Estimated by a model fitted to DFT

rutile SnO2, complex of As at an O site and a Be atom at an interstitial site / surrogate HSE06 / Fermi-level-dependent binding energy at the conduction band's bottom: 1.43 eV
bixbyite In2O3 (Ia-3), K atom at an interstitial site beside Mg substituting for In / surrogate HSE06 / energy released by the reaction Mg_In(0) + K_i(+1) → Mg_In–K_i(+1): 0.34 eV
beta-Ga2O3, rhenium on the gallium site beside substitutional niobium on the gallium sublattice / ML-HSE06 / fixed-charge binding energy for Nb_Ga(+2) + Re_Ga(+2) → Nb_Ga–Re_Ga(+4): -1.28 eV
β-Si3N4, P on Si's site next to interstitial Na / ML-HSE06 / pair binding energy for a Fermi level at the valence band's top: -0.65 eV
wurtzite ZnO, P atom occupying a Zn site beside Ga in place of one Zn atom / ML-estimated HSE06 (remark: shallow levels aren't counted) / thermodynamic +4/+2 level above the valence band: 1.33 eV
silicon, complex of silver on the silicon site and a K_i interstitial / estimated HSE06 / equilibrium binding energy at mid-gap: 0.62 eV
Al2O3 (R-3c), Re interstitial in the +2 charge state, corundum / ML-estimated r2SCAN / kinetic barrier to long-range diffusion: 3.35 eV
h-BN (P63/mmc), complex of silicon in place of one nitrogen atom and yttrium replacing a boron atom / estimated HSE06 (remark: shallow levels aren't counted) / location of ε(+4/+3) above the valence band edge: 0.51 eV
4H-SiC, 0 state of the In_C–V_C complex / surrogate r2SCAN / migration enthalpy: 4.99 eV
zinc-blende Si0.5Ge0.5 (F-43m), complex of vanadium on the Ge site and Ga on the Si site, alloy in an ordered configuration / estimated HSE (remark: shallow levels aren't counted) / (2-/0) thermodynamic transition level below the conduction band edge: 0.15 eV
monoclinic HfO2 (P21/c), Nb-on-Hf substitution paired with an interstitial Hf atom at nearest-neighbour distance / surrogate HSE06 / fixed-charge binding energy for Nb_Hf(-1) + Hf_i(0) → Nb_Hf–Hf_i(-1): 1.2 eV
sinoite (Si2N2O), substitutional carbon on the nitrogen sublattice next to a La_Si substitution / ML-estimated HSE06 / complex binding energy for total charge +1: 0.93 eV
zinc-blende InP, La_In-Zn_In complex / surrogate HSE06 / pair binding energy for a Fermi level at mid-gap: 0.08 eV
cubic GaAs, La on the Ga sublattice in the first coordination shell of the Zn-on-Ga substitution / ML-estimated HSE06 / binding energy of the neutral pair: 0.16 eV
HfZrO4 (Pc), nearest-neighbor pair of an extra, interstitial fluorine atom and titanium on the hafnium site, an ordered alloy / surrogate HSE06 / defect-pair binding energy for Ti_Hf(-2) + F_i(-1) → Ti_Hf–F_i(-3): 0.06 eV
wurtzite BeO (P63mc), 1NN complex of one Sb atom in place of a host Be atom with C substituting for Be / ML-estimated HSE06 (remark: shallow levels aren't counted) / E(-3/-5) − E_VBM: 9.07 eV